At the ML-r²SCAN with HSE06's shift level, Se₅₇Si₁₇Ge₁₃S₁₃ glass (remark: a learned potential made the glass; this method failed a lab check) shows an estimated Tauc gap energy ET of 1.90 eV.
At the ML-r2SCAN level, the (211) face of Ba₄Ga₆O₁₂Te (I4̄3m) (from the bulk band edges) shows an ionization potential (IP) of 5.04 eV.
At the ML-r²SCAN+rVV10 level, Ca₂PdSi (R3m) shows an estimated band gap of 0.00 eV.
According to ML-HSE06 + SOC, the AlₓGa₁₋ₓSb (x = 0.625)/GaAs₁₋ₓSbₓ (x = 0.125) heterojunction grown on InP(001) (remark: this method failed a lab check) has an electron barrier from Al₀.₆₂₅Ga₀.₃₇₅Sb into GaAs₀.₈₇₅Sb₀.₁₂₅ of -0.68 eV.
According to ML-r²SCAN with HSE06's shift, Ge₄₄Ga₂₆S₂₆Te₄ glass (remark: a learned potential made the glass; this method failed a lab check) has an estimated Tauc gap energy ET of 0.82 eV.
At the ML-r2SCAN level, Mg₁₆TiZn₂₀Ni₃ (I4̄2m) shows a shear modulus of 34.4 GPa.
According to ML-r2SCAN, Hf₃GeO₈ (P2/m) has an ε∞ of 4.48.
At the ML-RPBE level, the (010) face of Ge₂Co₃ (Cmce) shows a ΔE_C (RPBE) of 2.33 eV.
At the ML-HSE06 level, SrYAlTiO6 (Pc) shows an ε∞ of 4.29.
According to ML-HSE06, N on O's site in LaOF (P4/nmm) (remark: further charges may be stable) has a donor level (+/0) above Ev of 1.88 eV.
According to ML-r2SCAN, CaSnO₂S (P4mm) (remark: without LO-TO splitting) has a maximum zone-center phonon frequency (no LO-TO splitting) of 591 cm^-1.
At the ML-r2SCAN level, W₁₁MoO₃₆ (Pmmm) shows an effective mass of a hole (m*h) of 2.62 m_e.
At the ML-r2SCAN level, CoErS₃ (Pnma) shows a bulk modulus K of 105 GPa.
According to ML-r2SCAN, the (011) face of Pb₂ThHfS₆ (P2₁/c) has an ionization potential (IP) of 5.66 eV.
According to ML-r2SCAN, crystalline Bi3MoC4 on amorphous ZrO2 (remark: a learned potential made the glass) has a work of separation with slabs frozen at the interface geometry of 0.87 J m-2.
At the ML-HSE06 level, a hydrogen interstitial defect in NaTaO₃ (R3c) (remark: further charges may be stable) shows a donor level (+/0) above Ev of 4.41 eV.
At the ML model of a dielectric-dependent hybrid + SOC level, β-Al0.75Ga1.25O3/β-Al0.75In0.5Ga0.75O3 on β-Al1.5Ga0.5O3(−201) (remark: this method failed a lab check) shows a hole barrier from β-Al₀.₇₅Ga₁.₂₅O₃ into β-Al₀.₇₅In₀.₅Ga₀.₇₅O₃ of -0.51 eV.
At the ML-r2SCAN level, C in Rh at 450 K shows a segregation free energy at grain boundaries (ΔF_seg) of -0.78 eV.
At the ML model of the study of adsorption in HSE06+D4 (starting from r²SCAN's structures) level, the (110) face of Ti₂GaSi₃ (Amm2) shows an E_ads of CO (HSE06+D4) of -1.78 eV.
According to ML-r2SCAN, MgRuIn₆ (C2/m) has an estimated band gap of 0.00 eV.
According to ML-r2SCAN, a neutral O vacancy in HoLuMnO4 (P-1) (O-rich) has a formation energy E_f of 6.00 eV.
At the ML-r2SCAN level, MgScW₂O₈ (C2/c) shows an estimated band gap of 0.59 eV.
According to ML-r2SCAN, Ir and Rh on each other's sites in RhIr3 (I4/mmm) (charge: 0) has an antisite pair formation energy (nearby sites) of 0.24 eV.
According to ML-HSE06 + SOC, the InₓAl₁₋ₓN (x = 0.25)/AlₓGa₁₋ₓN (x = 0.25) heterojunction grown on ZnO(0001) (remark: this method failed a lab check) has a hole barrier from In₀.₂₅Al₀.₇₅N into Al₀.₂₅Ga₀.₇₅N of -0.12 eV.
At the ML-r²SCAN with HSE06 band edges level, YZn on CdSe(0001) (remark: this method failed a lab check) shows a Schottky barrier Φn of -0.54 eV.
According to ML-HSE06, Y₂O₃-TiO₂-Ta₂O₅ glass (molar ratio 58.3:33.3:8.3) (remark: a learned potential made the glass) has an estimated bandgap with tail states of 4.59 eV.
At the ML-r2SCAN level, the (112) face of Sc₁₂Bi (I4/mmm) shows a surface energy of 1.18 J m-2.
According to ML-HSE06, Si₀.₅₇Al₀.₄₃O₁.₁₇N₀.₄₁ glass (remark: a learned potential made the glass) has an estimated bandgap with tail states of 4.62 eV.
According to ML-DD-RSH-CAM, an arsenic atom occupying a germanium lattice site in Ru₂Ge₃ (Pbcn) (remark: further charges may be stable) has an acceptor level (0/−) above Ev of 0.71 eV.
According to ML-HSE06, SrFeGe(PO₄)₃ (R3̄) has an estimated band gap of 4.28 eV.
According to ML-r2SCAN, Mg₅In₄Bi (P4/mmm) has a shear modulus of 11.5 GPa.
According to ML-HSE06 + SOC, the InₓAl₁₋ₓSb (x = 0.3125)/CdSe heterojunction grown on In₀.₆₈₇₅Ga₀.₃₁₂₅As(001) (remark: this method failed a lab check) has an electron barrier from In₀.₃₁₂₅Al₀.₆₈₇₅Sb into CdSe of -1.08 eV.